# A fitted model's guesses for real and hypothetical materials (not first-principles results)

| compound | method | remark | ε(0) |
|---|---|---|---|
| amorphous B96Bi4 oxynitride with 50% N | ML-DFT-r2SCAN | a learned potential made the glass | 5.12 |